A fitted model's guesses for known or invented materials (not simulated directly):

[ML-HSE06 + SOC] AlAs0.8125Sb0.1875/GaAs0.8125Sb0.1875 on InP(001) (remark: this method failed a lab check): valence band offset ΔEv (positive if lower in GaAs0.8125Sb0.1875) = -0.52 eV
[ML-HSE06 + SOC] interface of In0.5Al0.5P with AlAs0.3125P0.6875 on GaAs(001) (remark: this method failed a lab check): valence band offset ΔEv (positive if lower in AlAs0.3125P0.6875) = -0.01 eV